# Approximate values from a learned model for real and hypothetical materials (not simulated directly)

Crystal  Space group  System  Theory  Remark  Result
Ni2HfAl  Fm-3m, No. 225  neutral missing nickel atom (v_Ni), at the Ni-rich extreme  ML-r2SCAN  -  defect formation enthalpy ΔHf 0.88 eV
amorphous SiO2-SrO (molar ratio 96:4)  -  -  ML-r2SCAN  a learned potential made the glass  energy of formation (E_form) -2.94 eV per atom
amorphous Si73Ca27 oxynitride with 49% N  -  -  ML-r2SCAN+rVV10  a learned potential made the glass  formation energy relative to the pure elements -2.14 eV per atom
Sr3B4H18N2Cl6  Imma, No. 74  -  ML-r2SCAN+rVV10  without LO-TO splitting  highest-frequency Γ mode without LO–TO splitting 3357 cm⁻¹